Surrogate-model predictions

{"compound": "Au(001) on YSi(111) (CrB structure)", "method": "ML-r²SCAN+rVV10", "remark": "this method has passed no lab check, and failed one on pairs that react", "work of separation [J/m²]": 2.5}
{"compound": "gold(111)/osmium diboride (210) stack", "method": "ML-r²SCAN+rVV10", "remark": "this method has passed no lab check, and failed one on pairs that react", "work of separation [J/m²]": 2.4}
{"compound": "I4/mcm Nb5Si3(100) on I41/amd WB(001)", "method": "ML-r²SCAN+rVV10", "work of separation [J/m²]": 4.1}
{"compound": "tantalum(110)/W-terminated ditungsten boride (001) stack", "method": "ML-r²SCAN+rVV10", "remark": "this method has passed no lab check, and failed one on pairs that react", "work of separation [J/m²]": 6.1}
{"compound": "full-Heusler Co₂FeAl(110) covered by rhombohedral nickel(II) sulfide (022̄1)", "method": "ML-r²SCAN+rVV10", "work of separation [J/m²]": 2.7}
{"compound": "orthorhombic perovskite neodymium gallate (001) covered by fcc copper(110)", "method": "ML-r²SCAN+rVV10", "remark": "this method failed a lab check: work of separation", "work of separation [J/m²]": 1.4}
{"compound": "rhombohedral sodium bifluoride (011̄2) covered by triclinic calcium pyrovanadate (001)", "method": "ML-r²SCAN+rVV10", "work of separation [J/m²]": 0.6}
{"compound": "hexagonal tungsten diselenide (0001) covered by tetragonal K₂HgO₂(001)", "method": "ML-r²SCAN+rVV10", "work of separation [J/m²]": 0.3}